Task: estimate the ML-r2SCAN with HSE06 band edges result for the VPd<sub>3</sub>–Si (001) interface, with Pt segregated at the interface (remark: this method failed a lab check).
Answer: φ<sub>Bn</sub> 0.71 eV

Task: estimate the ML-RPBE result for a (001)-oriented surface of NaMgFeSc<sub>2</sub>VO<sub>8</sub> (P-1, No. 2).
Answer: RPBE adsorption energy of H -0.07 eV